Rough figures, taken from calculations and perturbed at random.

In approximate r²SCAN, the ΔE (main interface site → interstitial site in Si interior) associated with interstitial Br at the Si₀.₇₅Ge₀.₂₅/Si(110) interface (areal density 1.19 × 10¹⁴ cm⁻²) (remark: another sort of site lies lower; the alloy is an ordered stand-in) is 0.1 eV.
Here the association energy for Ga(Hf)⁻ + V(O)²⁻ -> (Ga(Hf)–V(O))³⁻ (positive = bound) for an O vacancy adjacent to Hf-site Ga in HZO (Pc, long-range-ordered alloy) is given by approximate r²SCAN as about 1.3 eV.
Turning to an O vacancy adjacent to Hf-site Al in HZO (Pc, long-range-ordered alloy), the approximate HSE metastable trap level E_t − E_v (2−/3−) amounts to 5.04 eV.
In the case of Se incorporated on Ge or Si sites at the boundary between the Ge layer and the underlying Si(001) (areal density 1.69 × 10¹⁴ cm⁻²), the E_seg (from bulk Ge) from approximate HSE is -0.10 eV.
The approximate PBE0 trap level E_t − E_v (−/3−) for O-site N adjacent to O-site C in low quartz (silica) (remark: C_O–N_O(-1) has rearranged away from the named sites; C_O–N_O(-1) may not be converged; C_O–N_O(-3) may not be converged) is 6.69 eV.
At the approximate r²SCAN level, the energy to move the impurity from the main interface site to the Ga site in the fifth GaN atomic layer for a substitutional Zn impurity (Ga or In site) at the In₀.₂₅Ga₀.₇₅N/GaN(0001) interface (areal density 2.85 × 10¹⁴ cm⁻²) is 0.07 eV.
With exchange and correlation described by approximate HSE, the trap depth E_c − E_t (−/2−) for a N vacancy adjacent to Al-site Li in w-aluminum nitride is -0.09 eV.
For the segregation energy from bulk GaAs of a substitutional C impurity (As or P site) at the In₀.₅Ga₀.₅P/GaAs(001) interface (areal density 1.56 × 10¹⁴ cm⁻²), approximate r²SCAN yields about -0.03 eV.
Result for Mo Σ3(111) with substitutional S at the compressed GB site, approximate r²SCAN level, segregation energy per defect: -2.53 eV.
Note on O-site Cl adjacent to Ga-site Be in β-gallium oxide: association energy for Be(Ga)⁺ + Cl(O)⁺ -> (Be(Ga)–Cl(O))²⁺ (positive = bound) with approximate r²SCAN is 0.53 eV.
What does approximate r²SCAN give for the ΔE_m for 3D migration of Al migration by the vacancy mechanism in Rh (Fm-3m, fcc, on Rh's site, paired with a vacancy of Rh)? 1.44 eV.
We consider interstitial H adjacent to interstitial H in anatase titanium dioxide (I4₁/amd), for which the approximate HSE association energy for neutral pair from neutral constituents (positive = bound) is 0.3 eV.
Result for Hf-site Ti adjacent to Hf-site Sr in monoclinic hafnium oxide (remark: the host may rearrange around Sr_Hf–Ti_Hf(0)), approximate r²SCAN level, trap level E_t − E_v (0/2−): 0.9 eV.
According to approximate HSE, the metastable trap depth E_c − E_t (4+/3+) for a vacancy of Te next to a vacancy of Te in ZnTe (F-43m) (remark: v_Te–v_Te can rearrange into a lower defect) equals about 1.55 eV.
The approximate HSE result for the energy of partitioning from GaN into Al₀.₂₅Ga₀.₇₅N of B in place of Al or Ga at the interface of Al0.25Ga0.75N on GaN(0001) (2.85×10¹⁴ per cm²) is -0.14 eV.
The value we adopt for the approximate r²SCAN+rVV10 unrelaxed work of separation W_sep of monolayer GeS on NbC(100) is 0.99 J m-2.
If approximate r²SCAN (VASP, relaxed) is used for sample 19 of the contact of amorphous Ti₀.₅₀Si₀.₅₀ on silicon with Si replaced by Se at plane 1, site 1 (4 Si neighbours), the resulting change in electron barrier height (ΔΦ_B,n) is about -0.20 eV.
Going by approximate r²SCAN (VASP, relaxed, force limit: 0.01), the dopant segregation energy referenced to the bulk for the Se_Si defect coordinated to 2 Ti and 3 Si at site 2 in plane 2 of Si/a-Ti₀.₅₀Si₀.₅₀ junction sample 14 should be -1.89 eV.
